Task: estimate the ML-r2SCAN+rVV10 result for La4SbP2 [Cmcm, orthorhombic].
Answer: elastic constant (C44) 22.5 GPa

Q: What does ML-r2SCAN meta-GGA give for SrNb6InGa3Rh2 [P-4m2, tetragonal]?
A: The elastic constant (C44) is 45.5 GPa.

Task: estimate the ML-r2SCAN meta-GGA result for BaMg6Si2As2 [R-3m, rhombohedral].
Answer: elastic constant (C44) 35.1 GPa

Q: What does ML-r2SCAN meta-GGA give for Y3DyPt2Sn3 [P-62m, hexagonal]?
A: The elastic constant (C44) is 57.2 GPa.